Estimated by a model fitted to DFT

crystal; space group; system; method; remark; result
4H-SiC; -; Al_C-O_i pair; estimated HSE06; shallow levels aren't counted; ε(0/-1) referenced to the valence band edge 2.02 eV
low quartz (SiO2); -; 1NN complex of a single K interstitial with Sb occupying one Si site; ML-estimated HSE06; -; binding energy when E_F lies at mid-gap -0.04 eV
beta-Ga2O3; -; Fe_Ga-Cu_i complex; surrogate HSE06; shallow levels aren't counted; +2/+1 level relative to the VBM 1.94 eV
CaF2; Fm-3m; Ca vacancy beside Si substituting for Ca; ML-estimated HSE06; shallow levels aren't counted; transition level above valence band (+1/0) 1.26 eV
monoclinic ZrO2; -; Ba atom occupying a Zr site next to a Fe atom at an interstitial site; estimated HSE06; shallow levels aren't counted; location of ε(+1/0) above the valence band edge 2.15 eV
diamond cubic Si; Fd-3m; one Ag atom in place of a host Si atom as a nearest neighbour of B substituting for Si; ML-HSE06; -; binding energy (positive if they attract) (Fermi level at the conduction band's bottom) -0.11 eV
monoclinic HfO2; P21/c; Ca atom occupying a Hf site beside Ca at a Hf site; estimated HSE06; shallow levels aren't counted; energy of the -2/-4 transition above the valence band top 2.04 eV
SnO2; -; interstitial Ta atoms with charge +4, rutile; ML-estimated r2SCAN; -; migration barrier 1.26 eV
β-Si3N4; -; Ge on Si's site next to P on Si's site; ML-HSE06; shallow levels aren't counted; -1/-3 charge-state transition energy above the VBM 4.99 eV
2H-MoS2; -; interstitial C atom adjacent to Nb at a site normally held by Mo; ML-estimated HSE06; -; neutral binding energy 1.59 eV
wurtzite GaN; -; first-neighbour pair formed by a single Fe atom replacing Ga and one K atom in place of a host Ga atom; ML-HSE06; -; binding energy for Fe_Ga(0) + K_Ga(-1) → Fe_Ga–K_Ga(-1) 0.44 eV
WSe2; P63/mmc; diffusing Mo interstitials carrying total charge +1, bulk 2H; estimated HSE06; -; diffusion barrier 1.37 eV
rutile GeO2; -; In in place of one Ge atom paired with Ta substituting for Ge; estimated HSE06; -; pair binding energy for a Fermi level at mid-gap 0.52 eV
bixbyite Y2O3; -; P_Y-Te_O pair; estimated HSE06; -; binding energy when E_F lies at the conduction band's bottom 1.54 eV
wurtzite AlN; -; In at a site normally held by Al and C substituting for Al side by side; surrogate HSE06; shallow levels aren't counted; thermodynamic 0/-1 level above the valence band 3.98 eV
wurtzite BeO; -; Si replacing an O atom next to Zr at a Be site; estimated HSE06; shallow levels aren't counted; transition level above valence band (+8/+6) 0.4 eV